Estimates, from a fitted model

# ML-estimated electrical resistivity [μΩ cm]; ML-estimated heat of formation [eV/atom]; ML-estimated coefficient of thermal conductivity [W/(m K)]; ML-estimated highest optical phonon frequency [cm⁻¹]
Hf3Se4 180, -1.40, 5.6, 223
Y<sub>6</sub>RuSb<sub>2</sub> 160, -0.76, 2.43, 187